Crystal  Symmetry  Case  Theory  Remark  Result
ZrCu5 contact to SiGe(110)  -  -  ML-r2SCAN with HSE06 band edges  this method failed a lab check  electron barrier 0.5 eV
amorphous Te86Zn11P3 oxide  -  -  ML-r2SCAN+rVV10  a learned potential made the glass  Young's modulus 46 GPa
Ca2IrAg  Fm-3m  -  ML-r²SCAN  -  plasma frequency 3.9 eV
interface between Os3N and HfO2  -  -  ML-r²SCAN  a learned potential made the glass; this method failed a lab check  effective work function 4.4 eV
ZrSiSe/monolayer ZrSe3 junction  -  -  ML-r2SCAN+rVV10 with HSE06 band edges  this method failed a lab check  electron barrier 0.4 eV
Y4C3  I-43d  -  ML-r2SCAN+rVV10  -  bulk modulus 91 GPa
TaCoNiZn  I-4m2  -  ML-r²SCAN  -  shear modulus 78 GPa
Nb3In2Te5  I-43m  -  ML-r²SCAN  -  shear modulus 49 GPa
Sr3Al2Si2As6  P-1  -  ML-r²SCAN  -  mean linear thermal expansion at 300 K 11 ppm/K
Si0.87Mg0.13OxNy glass (N/(N+O) = 0.29)  -  -  ML-r²SCAN  a learned potential made the glass  formation energy -2.3 eV/atom
interface between Zn3Ti and SiO2  -  -  ML-r²SCAN  a learned potential made the glass; this method failed a lab check  effective work function 3.9 eV
LaAl2AmO6  Imm2  neutral oxygen-site vacancy, O-rich  ML-r²SCAN  -  formation energy 5.8 eV